Caption: Tl<sub>2</sub>HfCl<sub>6</sub> unit cell. ML-estimated melting temperature: 1000 K.